Learned estimates of DFT results for possibly hypothetical materials (not simulated directly)

amorphous Ba$_{0.7}$Hf$_{0.3}$O$_x$N$_y$ (N/(N+O) = 0.14)
functional: ML-r2SCAN+rVV10
remark: a learned potential made the glass
Young's modulus E: 50.5 GPa

Pm-3m ScAl3(111) on R-3m RbLuO2(0001)
functional: ML-r2SCAN+rVV10
remark: this method failed a lab check
work of separation W$_{sep}$: 0.37 J/m^2

amorphous Hf$_{0.64}$Te$_{0.36}$O$_2$
functional: ML-r2SCAN+rVV10
remark: a learned potential made the glass
Young's modulus E: 91 GPa

Co13Hf3 in Amm2
functional: ML-r2SCAN meta-GGA
compression modulus: 185 GPa

Nb$_6$Mo$_2$ScBe$_3$ in P$\bar{3}$m1, No. 164, (0001) face
functional: ML-r2SCAN meta-GGA
surface energy: 2.19 J/m^2

CaPtSb in Pnma, No. 62, (012) face
functional: ML-r2SCAN meta-GGA
surface energy: 0.87 J/m^2

CsNaO in Cmcm, No. 63, (010) face
functional: ML-r2SCAN meta-GGA
E$_{vac}$ − E$_{VBM}$: 1.70 eV

Ca$_3$Sc$_2$Ge$_7$Pt$_{15}$ in P4/nmm, No. 129
functional: ML-r2SCAN meta-GGA
ΔE$_f$: -0.84 eV atom⁻¹

MgSeS$_3$ in P6$_3$, No. 173
functional: ML-r2SCAN+rVV10
low-frequency dielectric constant: 8.5

CrTi on amorphous ZrO2
functional: ML-r2SCAN meta-GGA
remark: a learned potential made the glass
W$_{sep}$ (unrelaxed): 4.21 J/m^2

amorphous Al$_{0.41}$Sr$_{0.31}$Si$_{0.28}$O$_{1.485}$
functional: ML-r2SCAN+rVV10
remark: a learned potential made the glass
Young's modulus E: 76 GPa

Cr$_7$GaSnN$_4$ in P6$_3$/mmc, No. 194
functional: ML-r2SCAN meta-GGA
ΔE$_f$: -0.41 eV atom⁻¹

monolayer GaSe on a TiSe$_2$ electrode
functional: ML-r2SCAN+rVV10 with HSE06 band edges
remark: this method failed a lab check
n-type SBH: 2.05 eV

Ti$_4$TaNb$_2$ in P$\bar{1}$, No. 2
functional: ML-r2SCAN meta-GGA
shear elastic modulus: 35.3 GPa

Ag$_2$CdSiSe$_3$S in Cm, No. 8, Al$_{\mathrm{Si}}$
functional: an ML model of the study of a defect (r2SCAN+rVV10, against HSE06's band edges)
remark: further charges may be stable
E$_f$(defect) at E$_F$ = (E$_V$ + E$_C$)/2 for the most favorable chemical potentials: 0.17 eV

BaCd$_2$P$_2$ in P$\bar{3}$m1, No. 164, (11$\bar{2}$0) face, from the bulk band edges
functional: ML-r2SCAN meta-GGA
E$_{vac}$ − E$_{VBM}$: 4.02 eV